Surrogate-model predictions for possibly hypothetical materials (not calculations)

crystal, space group, functional, remark, result
Ba0.5Sr0.5ZrO3/SrGeO3 on SrTiO3(001), -, an ML model of a dielectric-dependent hybrid + SOC, this method failed a lab check, conduction band offset (SrGeO3 relative to Ba0.5Sr0.5ZrO3) -2.8 eV
hexagonal Zr3Ta3N8, P-6, ML-DFT-r2SCAN, -, incompressibility 254 GPa
Nb5InFe7Tc14W7, R3m, ML-DFT-r2SCAN, -, incompressibility 258 GPa
monoclinic GaIrBr6, C2, ML-r2SCAN+rVV10, -, valence-band hole effective mass 2.0 m_e